{"formula": "P2₁/c SrNb₂O₆(101)/Pn-3m Cu₂O(110) heterojunction", "xc": "ML-r2SCAN+rVV10 with HSE06 band edges", "valence band step from Cu₂O to SrNb₂O₆ [eV]": -2.99}
{"formula": "In₀.₀₆₂₅Al₀.₆₂₅Ga₀.₃₁₂₅As/InₓAl₁₋ₓP (x = 0.375) interface on GaAs(001)", "xc": "ML-HSE06+SOC", "remark": "this method failed a lab check", "conduction band step from In₀.₀₆₂₅Al₀.₆₂₅Ga₀.₃₁₂₅As to In₀.₃₇₅Al₀.₆₂₅P [eV]": -0.27}
{"formula": "LaB₆ on BP(110)", "xc": "ML-r2SCAN", "γ_int [J m-2]": 2.30}
{"formula": "a-Zr₀.₈₆Ta₀.₀₈Si₀.₀₆O₂.₀₄", "xc": "ML-r2SCAN", "remark": "a learned potential made the glass", "low-frequency dielectric constant": 22.4}
{"formula": "BaSm2PtO5", "sg": "P4/mbm", "case": "Y on Ba's site, in the growth that favours it most", "xc": "ML-r2SCAN with HSE06 band edges", "remark": "further charges may be stable", "formation energy with the Fermi level at midgap [eV]": 2.86}
{"formula": "La₄Cu₃ZnSi₄", "sg": "P-4m2", "xc": "ML-r2SCAN", "estimated band gap Eg [eV]": 0.00}
{"formula": "LaMn₁₂C₆", "sg": "R-3m", "xc": "ML-r2SCAN", "bulk elastic modulus [GPa]": 132}
{"formula": "a-SiO₂/(Ra,Zr)Ox/a-HfO₂ (Ra:Zr = 75:25 in the interlayer)", "xc": "ML-r2SCAN", "remark": "a learned potential made the glass; this method failed a lab check; the HfO2 is largely crystalline", "threshold voltage shift [V]": -0.923}
{"formula": "ScMg3Zr3", "sg": "P63/m", "xc": "ML-r2SCAN", "estimated band gap Eg [eV]": 0.00}
{"formula": "Au₂HgGe", "sg": "P-6m2", "xc": "ML-r2SCAN", "formation energy per atom [eV atom⁻¹]": 0.10}
{"formula": "ZrGe on InGaP₂(001)", "xc": "ML-r2SCAN with HSE06 band edges", "remark": "this method failed a lab check", "n-type SBH [eV]": 0.76}
{"formula": "AlPO4", "sg": "P-43m", "case": "(110) surface", "xc": "ML-r2SCAN", "IP [eV]": 8.31}